Values estimated by a neural network for possibly hypothetical materials (not simulated directly):

| crystal | symmetry | theory | longitudinal speed of sound [km/s] |
|---|---|---|---|
| MgRuAl11 | C2/m, monoclinic | ML-r²SCAN | 6.80 |
| Tl2U3O8(IO3)4 | P-1 | ML-r²SCAN | 2.58 |
| AlPd6PtSe4 | P4/mmm | ML-r²SCAN | 4.17 |
| AgNbS2 | P6_3/mmc, hexagonal | ML-r²SCAN | 4.99 |
| LaVSb3 | Pbcm, orthorhombic | ML-r²SCAN | 4.03 |
| Mn2ZnRuO6 | R3, rhombohedral | ML-r²SCAN | 6.51 |
| Pt2AlSn | P-6m2, hexagonal | ML-r²SCAN | 4.30 |
| NdPO3 | P-1, triclinic | ML-r2SCAN+U | 5.37 |
| EuAuIn2 | Cmcm | ML-r²SCAN | 3.21 |
| ordered RbTe0.5SeS0.5 | Cc, monoclinic | ML-r2SCAN+rVV10 | 2.51 |
| YRuIn2 | Cmcm, orthorhombic | ML-r²SCAN | 4.10 |
| HHfPt | P4/nmm, tetragonal | ML-r²SCAN | 4.13 |
| Gd4AlAg3Pb4 | P-62m, hexagonal | ML-r²SCAN | 3.38 |
| ErAuBi | F-43m, cubic | ML-r²SCAN | 2.95 |
| SmTi2TlZn4Ni | P4/mmm, tetragonal | ML-r²SCAN | 4.38 |
| SrCaLaSbO6 | Pc, monoclinic | ML-r²SCAN | 6.24 |